{"compound": "rhombohedral Sc₂₁InSi₂₈Bi₂₄", "space_group": "R-3m, rhombohedral", "method": "ML-r2SCAN+rVV10", "bulk elastic modulus [GPa]": 60}